Machine-learning estimates, not calculations

We ran surrogate HSE06 on Ta substituting for Hf beside a Nb atom occupying a Hf site in monoclinic HfO2 (remark: shallow levels aren't counted) and found that its CBM-referenced depth of ε(-1/-2) is 0.31 eV. We ran ML-predicted r2SCAN on Sn_C–V_C pair [0] in SiC in F-43m (3C) and found that its activation energy for migration is 6.04 eV.